# A fitted model's guesses for materials that may not exist

formula, symmetry, case, theory, E_vac − E_VBM [eV]
Mg4ZnTe5, R3m, "(0001) facet, from the bulk band edges", ML-r2SCAN+rVV10, 6.05